These calculated values have been blurred a little, so none is exact

At the approximate HSE06 level, a nearest-neighbor pair of a vacancy on the hafnium site and silicon substituting for hafnium in monoclinic HfO2 (remark: Si_Hf–v_Hf(-4) may not be converged; Si_Hf–v_Hf can rearrange into a lower defect; some electrons of Si_Hf(-2) may be the host's own; v_Hf(-4) may not be converged) shows a binding energy evaluated at the conduction band's bottom of 0.66 eV.